Machine-learning estimates for materials that may not exist:

- ZnTe (110) on top of Co$_2$Al$_9$ (001): ML-r2SCAN+rVV10 (remark: this method failed a lab check) separation work 1.22 J m-2
- BeWO$_4$ (beryllium tungstate) (I$\bar{4}$, no. 82): ML-DFT (r2SCAN) high-frequency relative permittivity 2.51
- Mn2Si2C (P63/mmc), (0001) surface: ML-BEEF-vdW, on RPBE's structures adsorption energy ΔE$_{ads}$ of CH$_3$ calculated with the BEEF-vdW functional 0.13 eV
- Zr$_7$HfSr$_8$O$_{24}$ (P$\bar{1}$, no. 2): ML-DFT (r2SCAN) r2SCAN electronic dielectric constant 4.25
- amorphous tin aluminum germanium oxide (Sn$_{0.46}$Al$_{0.29}$Ge$_{0.25}$O$_{1.855}$): ML-r2SCAN+rVV10 (remark: a learned potential made the glass) per-atom formation energy -2.09 eV per atom
- Fd-3m C(111) on P3121 Se(10-10): ML-r2SCAN+rVV10 (remark: this method failed a lab check) separation work 2.62 J m-2
- Cr$_4$TiTa$_3$Si$_4$ (Pnma, no. 62), (010) facet: ML-DFT (r2SCAN) work function 4.40 eV
- LiI (100) with a PdCoO$_2$ (01$\bar{1}$2) overlayer: ML-r2SCAN+rVV10 with HSE06 band edges (remark: this method failed a lab check) Schottky barrier Φ$_n$ 3.40 eV
- amorphous HfMgO3 on Ge: ML-r2SCAN with hybrid band edges (remark: a learned potential made the glass; this method failed a lab check) conduction band offset (barrier for electrons) 2.83 eV
- RuAl (110) bonded to S-ended Ti$_2$SC (0001): ML-r2SCAN+rVV10 (remark: this method failed a lab check) ideal work of separation (W$_{sep}$) 2.44 J m-2
- amorphous Zr$_{29.9}$La$_{10}$O$_{31.3}$N$_{28.9}$: ML-r2SCAN+rVV10 (remark: a learned potential made the glass) gravimetric density 5.70 g cm⁻³
- Ba$_5$TeS$_4$ (I4/mmm, no. 139), Sr-on-Ba substitution: ML-r2SCAN with HSE06 band edges (remark: further charges may be stable) (1+/0) level relative to the valence band maximum 0.01 eV
- Au$_6$Nb$_7$ (R$\bar{3}$m, no. 166), neutral Nb vacancy, niobium-rich environment: ML-DFT (r2SCAN) energy of formation 1.67 eV
- In$_5$Lu$_5$Te$_8$Se$_2$ (R3m, no. 160), at 300 kelvin: ML-DFT (r2SCAN) monoisotopic lattice thermal conductivity 0.71 W/mK
- Sr8RuSi2 (C2/m): ML-DFT (r2SCAN) bulk elastic modulus 22.2 GPa
- Zn$_4$PuNp (P6/mmm, no. 191): ML-DFT (r2SCAN) E$_{form}$ -0.30 eV per atom